Surrogate-model predictions

{"compound": "Bi2Ru2O7 (110) [Fd-3m] on CuCl (110) [F-43m]", "method": "surrogate r²SCAN+rVV10", "remark": "this method failed a lab check: work of separation", "interface separation energy [J/m2]": 0.78}
{"compound": "P6/mmm TiB2(0001) on Fm-3m Cu(111)", "method": "surrogate r²SCAN+rVV10", "interface separation energy [J/m2]": 4.34}